Q: What does ML-DFT (r2SCAN) give for the (01-12) surface of Cu3VO4 (space group R3c)?
A: The IP is 5.16 eV.

Q: What does ML-DFT (r2SCAN) give for BaO7Rb2Sb2 (space group I4/mmm, No. 139)?
A: The shear modulus G is 54 GPa.

Task: estimate the ML-DFT (r2SCAN) result for neutral V_N in CsN5Zr4 (space group R-3m, No. 166) (N-rich).
Answer: formation enthalpy 3.50 eV

Task: estimate the ML-DFT (r2SCAN) result for a stack with a mixed oxide of tin (75%) and magnesium (25%) between amorphous SiO2 and amorphous HfO2 (remark: a learned potential made the glass; this method failed a lab check; the HfO2 is largely crystalline).
Answer: threshold voltage shift -0.097 V

Q: What does ML-r²SCAN+rVV10 with HSE06 band edges give for the orthorhombic BaTiO3(010)/BaZrO3(100) heterojunction?
A: The VBO (BaTiO3 − BaZrO3) is -0.50 eV.

Q: What does ML-r²SCAN+rVV10 give for O7Ru2Tl6 (space group P-3, No. 147)?
A: The ΔE_f is -0.93 eV per atom.

Task: estimate the ML-r²SCAN+U result for aluminium hydroxide (space group P212121, No. 19) (absolute temperature 300 K).
Answer: phonon thermal conductivity of the isotopically pure crystal 15.1 W/m·K

Task: estimate the ML-r²SCAN+rVV10 result for Co2Se (space group Pmmn).
Answer: ΔE_f -0.03 eV per atom

Task: estimate the ML-DFT (r2SCAN) result for TaC deposited on 6H-SiC(000-1).
Answer: interface energy 1.69 J/m²

Task: estimate the ML-r²SCAN+rVV10 result for Ba5Sb4(201) deposited on Ba3V2O8(01-12) (remark: this method failed a lab check).
Answer: work of separation 0.83 J/m²

Q: What does ML-r²SCAN+rVV10 give for the rock salt-type NaF(001)–Mg(0001) interface (remark: this method failed a lab check)?
A: The work of separation is 0.23 J/m².

Task: estimate the ML-DFT (LDA) result for CaLa2Rh (space group Cmcm, No. 63).
Answer: shear modulus G 15.1 GPa

Q: What does ML-DD-r²SCANH with spin-orbit coupling give for AlBBeLu2O7 (space group P21, No. 4)?
A: The estimated E_gap is 8.25 eV.

Q: What does ML-DFT (r2SCAN) give for an isolated Al solute atom in platinum?
A: The solution energy relative to the elemental solute is -2.96 eV.

Q: What does ML-r²SCAN+rVV10 give for amorphous Sr0.82Bi0.09Nb0.09O1.18 (remark: a learned potential made the glass)?
A: The elastic modulus (E) is 52.4 GPa.

Q: What does ML-r²SCAN+rVV10 give for F-43m ZnS(110) on Fd-3m Ge(100), fit 2 (remark: this method failed a lab check)?
A: The work of separation is 0.78 J/m².